# Estimates from a network trained on simulations for real and hypothetical materials

lanthanum manganese oxide LaMnO4 (P21/c) by ML-r²SCAN+U shifted to the HSE06 gap => threshold energy for direct absorption of 10 per micrometer 3.37 eV